* Ca4MgAu (space group F-43m): ML-DFT-r2SCAN room-temperature resistivity 59 μΩ·cm
* Mn4Nb4Sb3MoO24 (space group P1): ML-r2SCAN+U hole mass 9.8 m₀
* strontium molybdate (SrMoO4) (space group I41/a): ML-DFT-HSE06 high-frequency relative permittivity 3.37
* Rb2K2ZrPo4 (space group P-4): ML-DFT-r2SCAN (remark: without LO-TO splitting) maximum zone-center phonon frequency (no LO-TO splitting) 198 1/cm
* NiCo4 (space group I4/m): ML-DFT-r2SCAN estimated electronic band gap 0.00 eV
* interface of InAs0.625P0.375 with In0.25Ga0.75As (substrate: AlP(001)): ML-HSE06 + spin-orbit coupling (remark: this method failed a lab check) hole barrier from the first layer into the second layer 0.04 eV
* cubic TmMg(110) on hexagonal InGaO3(0001): ML-r2SCAN+rVV10 with HSE06 band edges (remark: this method failed a lab check; 4f levels left out) E_c − E_F at the interface -0.48 eV
* Nb4N5/β-Ga2O3(001): ML-DFT-r2SCAN specific interface energy γ_i 0.81 J/m^2
* (111) MnFeTe2 surface (space group P4/mmm): ML-DFT-r2SCAN surface energy 0.25 J/m^2
* stack of two SrB2Se6 monolayers: ML-r2SCAN+rVV10 (remark: this method failed a lab check) work of separation 0.353 J/m^2
* trivanadium heptoxide (V3O7) (space group C2/c): ML-r2SCAN+U (remark: without LO-TO splitting) maximum zone-center phonon frequency (no LO-TO splitting) 1034 1/cm
* Rb2ThBr5Cl (space group I4mm): ML-r2SCAN+rVV10 estimated electronic band gap 4.38 eV